ML-r²SCAN with HSE06 band edges gives a Na_Au center in Au1 Na3 S2 in R-3c (remark: further charges may be stable) a charge-state transition level (1+/0) referenced to the VBM of 0.62 eV. ML-r²SCAN+rVV10 with HSE06 band edges predicts that As on Se's site in BaSe2 in C2/c (remark: further charges may be stable) has a charge-state transition level (1+/0) referenced to the VBM of 0.26 eV. ML-r²SCAN with HSE06 band edges predicts that Bi vacancy in SrBiO2I in Cmcm (remark: further charges may be stable) has a charge-state transition level (1+/0) referenced to the VBM of 0.90 eV. ML-hybrid DFT (HSE06) gives C on Sb's site in RbSb(CO3)2 in C2/c (remark: further charges may be stable) a charge-state transition level (1+/0) referenced to the VBM of 2.20 eV. ML-DD-RSH-CAM predicts that a Be_B center in B1 Mg3 N3 in P63/mmc (remark: further charges may be stable) has a charge-state transition level (1+/0) referenced to the VBM of 0.58 eV. ML-DD-RSH-CAM predicts that a S_N center in L-Mg2NF (remark: further charges may be stable) has a charge-state transition level (1+/0) referenced to the VBM of 4.56 eV. ML-DD-RSH-CAM predicts that S on Al's site in BiAlS3 in P21/m (remark: further charges may be stable) has a charge-state transition level (1+/0) referenced to the VBM of 0.77 eV. ML-hybrid DFT (HSE06) gives As on Al's site in Al5In2GeAs7 in P2 (remark: further charges may be stable) a charge-state transition level (1+/0) referenced to the VBM of 0.61 eV. ML-r²SCAN with HSE06 band edges predicts that a Ga_P center in Na1 Ni1 P1 S4 in I4/mcm (remark: further charges may be stable) has a charge-state transition level (1+/0) referenced to the VBM of 0.50 eV. ML-hybrid DFT (HSE06) gives S on N's site in Hf2N2Se in P63/mmc (remark: further charges may be stable) a charge-state transition level (1+/0) referenced to the VBM of 1.43 eV. ML-r²SCAN with HSE06 band edges gives a P_i center in Cs1 Ga1 P2 in Cmme (remark: further charges may be stable) a charge-state transition level (1+/0) referenced to the VBM of 0.45 eV. ML-r²SCAN with HSE06 band edges predicts that a Nb_Zr center in Al6 Ba6 O18 Sr1 Zr1 in R-3 (remark: further charges may be stable) has a charge-state transition level (1+/0) referenced to the VBM of 3.83 eV. ML-hybrid DFT (HSE06) predicts that a F_S center in Cu1 Nb1 S3 in Pnma (remark: further charges may be stable) has a charge-state transition level (1+/0) referenced to the VBM of 0.80 eV. ML-r²SCAN with HSE06 band edges gives V on Mg's site in MgSe2O5 in Pbcn (remark: further charges may be stable) a charge-state transition level (1+/0) referenced to the VBM of 2.60 eV. ML-hybrid DFT (HSE06) predicts that a Li_Mg center in majindeite (Mg2Mo3O8) (remark: further charges may be stable) has a charge-state transition level (1+/0) referenced to the VBM of 0.62 eV. ML-DD-RSH-CAM predicts that an O_i center in C1 Mg1 O3 in R-3c (remark: further charges may be stable) has a charge-state transition level (1+/0) referenced to the VBM of 2.47 eV. ML-r²SCAN with HSE06 band edges gives O vacancy in BaWO4 in I41/a (remark: further charges may be stable) a charge-state transition level (1+/0) referenced to the VBM of 3.28 eV. ML-r²SCAN with HSE06 band edges gives a Fe_In center in Ga1 In3 Sb4 in P-43m (remark: further charges may be stable) a charge-state transition level (1+/0) referenced to the VBM of 0.01 eV. ML-DD-RSH-CAM predicts that Er on Au's site in K5AuP2 in P63/mmc (remark: further charges may be stable; 4f levels left out) has a charge-state transition level (1+/0) referenced to the VBM of 1.05 eV. ML-hybrid DFT (HSE06) gives interstitial Se in Mg16Ge2Te3Se17 in Pnma (remark: further charges may be stable) a charge-state transition level (1+/0) referenced to the VBM of 0.29 eV. ML-r²SCAN with HSE06 band edges gives a Sr_Cd center in Cd1 Rh2 S4 in Fd-3m (remark: further charges may be stable) a charge-state transition level (1+/0) referenced to the VBM of 0.18 eV. ML-hybrid DFT (HSE06) predicts that a Mn_i center in In2 Mn1 S6 Zr2 in C2/m (remark: further charges may be stable) has a charge-state transition level (1+/0) referenced to the VBM of 1.06 eV. ML-hybrid DFT (HSE06) predicts that Tm on Ni's site in MgNi3O4 in Pmn21 (remark: further charges may be stable; 4f levels left out) has a charge-state transition level (1+/0) referenced to the VBM of 2.93 eV. ML-hybrid DFT (HSE06) predicts that an I_S center in K1 S4 Ta1 in C2/c (remark: further charges may be stable) has a charge-state transition level (1+/0) referenced to the VBM of 1.02 eV. ML-hybrid DFT (HSE06) gives Se on As's site in MgSnAs2 in I-42d (remark: further charges may be stable) a charge-state transition level (1+/0) referenced to the VBM of 1.20 eV. ML-hybrid DFT (HSE06) predicts that a H_i center in Ca1 N6 in Fddd (remark: further charges may be stable) has a charge-state transition level (1+/0) referenced to the VBM of 2.24 eV. ML-r²SCAN with HSE06 band edges predicts that a Co_Sn center in O20 Sn7 Ti3 in Cmmm (remark: further charges may be stable) has a charge-state transition level (1+/0) referenced to the VBM of 0.74 eV. ML-r²SCAN with HSE06 band edges gives an O_i center in K1 Mo1 O5 Sb1 in P21/c (remark: further charges may be stable) a charge-state transition level (1+/0) referenced to the VBM of 1.08 eV. ML-hybrid DFT (HSE06) predicts that a Cl_O center in O2 Ti1 in Pbcn (remark: further charges may be stable) has a charge-state transition level (1+/0) referenced to the VBM of 3.77 eV. ML-hybrid DFT (HSE06) gives a P_i center in Ge4 P1 Sb1 Te4 in R3m (remark: further charges may be stable) a charge-state transition level (1+/0) referenced to the VBM of 0.14 eV. ML-r²SCAN with HSE06 band edges predicts that a Sn_In center in F3 In1 in R-3c (remark: further charges may be stable) has a charge-state transition level (1+/0) referenced to the VBM of 5.60 eV. ML-hybrid DFT (HSE06) predicts that a v_Sr center in Co1 O8 Sc3 Sr2 in Cmcm (remark: further charges may be stable) has a charge-state transition level (1+/0) referenced to the VBM of 0.52 eV.